| crystal | theory | remark | result |
|---|---|---|---|
| platinum monogermanide (001) on top of rubidium tetrafluoroaluminate (001) | ML-r2SCAN+rVV10 | this method failed a lab check | ideal work of separation 0.17 J/m² |
| amorphous Ta0.6Sn0.4O1.67N0.42 on GaN | ML-r2SCAN with hybrid band edges | a learned potential made the glass; this method failed a lab check | CBO (Ta$_{0.6}$Sn$_{0.4}$O$_{1.67}$N$_{0.42}$ relative to GaN) 0.44 eV |